Estimates, from a fitted model

For each compound: ML-estimated band gap energy [eV]; ML-estimated ε_0
BaAg2SnO4 (barium silver tin oxide) is 2.10 12.6
CsSnS3 (cesium tin sulfide) (P-1) is 2.44 9.3
Ba2NF is 1.93 39.3
RbTlSe2 (rubidium thallium selenide) is 1.66 10.6
RbB0.9Au0.1F4 is 4.15 4.07
InBa3S4Br is 3.38 12.8
CuAl0.2Ga0.8Se2 (copper aluminum gallium selenide) is 1.82 10.1
LiGa0.13In0.87Te2 (lithium gallium indium telluride) is 1.78 9.5
Sn0.28Te0.56Pb0.44Se0.72 is 0.47 42.8
Sm2PbSe4 (samarium lead selenide) is 1.19 44.6
CuSe0.22S1.78 is 1.22 11.5
HgAgSeO3 is 2.64 10.5
Sr2CoO5.76Se0.24H6 is 3.17 11.6
Li0.6Na0.4IrF6 (lithium sodium iridium fluoride) is 1.49 6.2
Hf0.98W0.02NCl is 2.98 13.8
CdF3NO5 is 4.12 5.0
Y5As2S9Cl3 is 2.43 13.2
CsSn0.74Ge0.26Br3 is 1.90 22.6
AlBiO6Sr2 is 2.55 19.0
CsTi0.12W1.88O6 (cesium titanium tungsten oxide) is 3.14 26.8
ZnGeBN3 is 3.79 9.6
YNd6N3O18 is 3.92 14.7
Ni0.78Co0.22Ga2S4 (nickel cobalt gallium sulfide) is 1.53 10.0
CdAg2Br4 (cadmium silver bromide) is 3.08 7.4